Neural-network predictions for known or invented materials (not simulated directly).

With ML-r2SCAN, we obtain for Ca2MgCrN4 (Pmn2_1, no. 31) a crystal density of 3.14 g/cm³.